Machine-learning estimates, not calculations

Q: What does ML-estimated HSE06 give for B on Al's site next to C on O's site in θ-Al2O3 (remark: shallow levels aren't counted)?
A: The charge transition level (0/-1) below the conduction band minimum is 2.68 eV.

Q: What does ML-HSE06 give for a Ti_Ga substitution next to substitutional Zr on the Ga sublattice in hexagonal GaN?
A: The fixed-charge binding energy for Ti_Ga(0) + Zr_Ga(+1) → Ti_Ga–Zr_Ga(+1) is 0.18 eV.

Task: estimate the ML-estimated r2SCAN result for Te_i with charge -2 in ZrSiO4 in I41/amd (zircon-type).
Answer: migration enthalpy 0.63 eV

Task: estimate the ML-predicted r2SCAN result for Ag_int [+1] in diamond.
Answer: migration barrier 2.38 eV

Task: estimate the ML-estimated HSE06 result for Ca on In's site next to Mg on In's site in zinc-blende InP.
Answer: binding energy associated with Ca_In(-1) + Mg_In(-1) + h⁺ → Ca_In–Mg_In(-1) -0.01 eV

Task: estimate the estimated hybrid DFT (HSE06) result for the complex formed by vanadium in an interstitial position and F at the O position in m-hafnium oxide (remark: shallow levels aren't counted).
Answer: transition level below conduction band (+4/+3) 3.45 eV

Q: What does surrogate HSE06 give for a single Sc atom replacing W adjacent to a single Cl atom replacing Se in 2H-WSe2?
A: The neutral-state association energy is 2.23 eV.

Task: estimate the ML-predicted HSE06 result for interstitial Fe paired with a single Ca atom replacing Si at nearest-neighbour distance in Si2N2O in Cmc21 (remark: shallow levels aren't counted).
Answer: distance of the -1/-2 level below the conduction band 1.4 eV

Q: What does estimated HSE06 give for the Cr_i-K_i pair in zinc-blende ZnSe?
A: The energy released by the reaction Cr_i(+2) + K_i(+1) → Cr_i–K_i(+3) is -0.6 eV.

Q: What does ML-predicted HSE06 give for the Sn-on-Ga substitution immediately neighbouring an interstitial Cr atom in beta-Ga2O3 in C2/m?
A: The binding energy (positive if they attract) (Fermi level at mid-gap) is -0.86 eV.

Q: What does estimated HSE06 give for Sc occupying one Al site and the V_Al defect on neighbouring sites in zinc-blende AlAs?
A: The binding energy (positive if they attract) (Sc_Al(0) + v_Al(-2) → Sc_Al–v_Al(-2)) is 0.24 eV.

Task: estimate the surrogate r2SCAN result for Zr_int in the +4 charge state in CaF2 in Fm-3m (fluorite-type).
Answer: activation energy for migration 2.91 eV

Task: estimate the ML-HSE06 result for a complex of an arsenic atom occupying an oxygen site and magnesium substituting for silicon in α-quartz SiO2.
Answer: binding energy (positive if they attract) (between neutral defects) 5.26 eV

Q: What does ML-predicted HSE06 give for a complex of substitutional Ba on the Zr sublattice and Sr at a Zr site in monoclinic ZrO2?
A: The neutral binding energy is 1.54 eV.

Q: What does ML-HSE06 give for Sn on the Zn site next to Ti on the Zn site in wurtzite ZnO?
A: The fixed-charge binding energy for Sn_Zn(+1) + Ti_Zn(+1) → Sn_Zn–Ti_Zn(+2) is 0.05 eV.

Task: estimate the estimated r2SCAN result for interstitially diffusing B in the -1 charge state in bixbyite Sc2O3.
Answer: diffusion barrier 1.68 eV

Task: estimate the ML-HSE06 result for La on Ti's site next to Si on Ti's site in anatase TiO2 in I41/amd (remark: shallow levels aren't counted).
Answer: +1/0 level relative to the VBM 1.02 eV

Q: What does ML-HSE06 give for a complex of a Bi_C substitution and a Mg_Si substitution in 4H-SiC in P63mc?
A: The binding energy for Bi_C(+1) + Mg_Si(+1) → Bi_C–Mg_Si(+2) is 2.07 eV.

Q: What does surrogate HSE06 give for the first-neighbour pair formed by substitutional Be on the Hf site and an interstitial Fe atom in HfZrO4 in Pc (an ordered alloy) (remark: shallow levels aren't counted)?
A: The energy of the +2/+1 transition below the conduction band bottom is 4.19 eV.

Task: estimate the ML-estimated HSE06 result for the C_Ga-Nb_Ga complex in zinc-blende GaAs in F-43m.
Answer: complex binding energy, C_Ga(-1) + Nb_Ga(0) → C_Ga–Nb_Ga(-1) 0.45 eV

Task: estimate the surrogate HSE06 result for an As_i interstitial beside P in place of one As atom in zinc-blende BAs.
Answer: binding energy (positive if they attract) (P_As(0) + As_i(-1) → P_As–As_i(-1)) 0.69 eV

Q: What does ML-estimated r2SCAN give for Sc_Cd + V_Cd complex in charge state -1 in CdTe (zinc-blende)?
A: The migration barrier is 1.21 eV.

Q: What does ML-HSE06 give for the nearest-neighbour pair of In at a site normally held by Si and the Pd_Si substitutional defect in silicon (remark: shallow levels aren't counted)?
A: The ε(0/-1) above the valence band maximum is 0.76 eV.

Q: What does ML-HSE06 give for gallium in place of one oxygen atom paired with gallium at an oxygen site in bixbyite Y2O3?
A: The binding energy with pair and constituents neutral is 2.14 eV.

Task: estimate the ML-estimated HSE06 result for As at a Zn site paired with a Ga vacancy in crystalline InGaZnO4, with Ga and Zn ordered in rows (remark: shallow levels aren't counted).
Answer: location of ε(+3/+2) above the valence band edge 0.36 eV

Task: estimate the ML-estimated HSE06 result for tellurium on the nitrogen site paired with a sodium interstitial in beta-Si3N4.
Answer: binding energy (positive if they attract) (Te_N(+1) + Na_i(+1) → Te_N–Na_i(+2)) -0.35 eV

Task: estimate the ML-estimated HSE06 result for a complex of a Si_In substitution and interstitial Mn in bixbyite In2O3.
Answer: pair binding energy (Si_In(+1) + Mn_i(+2) → Si_In–Mn_i(+3)) 0.2 eV

Q: What does ML-r2SCAN give for the +3 state of the interstitial Pd atom in rhombohedral LaAlO3?
A: The rate-limiting migration barrier is 2.33 eV.

Task: estimate the surrogate HSE06 result for the nearest-neighbour configuration of Re occupying one Mo site and the Mg_Mo substitutional defect in bulk 2H-MoS2.
Answer: binding energy (positive if they attract) (Mg_Mo(-2) + Re_Mo(0) → Mg_Mo–Re_Mo(-2)) 1.09 eV

Q: What does surrogate r2SCAN give for Co migration by the interstitial mechanism in GeO2 in P42/mnm (rutile, charge +1)?
A: The rate-limiting migration barrier is 0.57 eV.

Task: estimate the ML-estimated HSE06 result for a complex of the Na_i defect and the W-on-Sn substitution at nearest-neighbour separation in rutile SnO2 (remark: shallow levels aren't counted).
Answer: CBM-referenced depth of ε(+2/+1) 0.53 eV

Q: What does ML-predicted r2SCAN give for the interstitial P atom in charge state +3 in AlN (wurtzite)?
A: The migration energy is 1.79 eV.